C7H8O2Br2 (C2) by ML-r2SCAN+rVV10 → me* 5 m_0
Sr₂CrO₃Cl (P4/nmm, #129) by ML-r2SCAN+U → me* 5 m_0